Estimated by a model fitted to DFT

According to estimated r2SCAN+rVV10, I-43d Cu15Si4(110) on R-3m CuInO2(11-20) (remark: this method failed a lab check: work of separation) has an ideal work of separation of 1.88 J m⁻².
According to estimated r2SCAN+rVV10, Fm-3m Li2S(110) on top of I4/mmm Na2HgO2(110) has an ideal work of separation of 0.6 J m⁻².
At the estimated r2SCAN+rVV10 level, P-31c Ti6O(0001) on Fm-3m TiC(100) shows an ideal work of separation of 3.95 J m⁻².
At the estimated r2SCAN+rVV10 level, Pnnm RuP2(001) on top of P63/mmc LiNbO2(0001) shows an ideal work of separation of 1.04 J m⁻².